The numbers that follow are not calculations or measurements: all are machine-learned estimates of what the specified method would give. Some random noise has been added.

For SiGe (F-43m) containing Ga substituting for Ge and Pd at a site normally held by Si as nearest neighbours, ML-predicted HSE06 gives the pairing energy (isolated neutral defects minus neutral pair, positive if bound) as 0.60 eV.
Question: For the SnMgV complex in germanium, what is the total binding energy (fully separated minus clustered, neutral charge states throughout) in ML-predicted HSE06? Answer: 2.36 eV.
For rutile-type SiO2(100) covered first with 10.8 atoms/nm² of S and then with Zn(0001) (remark: not checked against measurements), ML-predicted r2SCAN gives the work of separation as about 0.42 J/m2.
Density functional theory with ML-predicted r2SCAN puts the segregation energy (final minus initial energy as the dopant leaves the semiconductor interior for the best interface site) for substitutional N on the Si site at the junction of Ag3Sb and Si(111) (remark: an idealized interface) at -1.7 eV.
For the neutral-pair binding energy of the first-neighbour pair formed by substitutional Sb on the O site and the Ta-on-Zn substitution in ZnO (P63mc), ML-predicted HSE06 yields 1.6 eV.
Next is a single BBeV defect in Ge (Fd-3m) (remark: all defects neutral), where ML-predicted HSE06 puts the cumulative binding energy at about 0.8 eV.
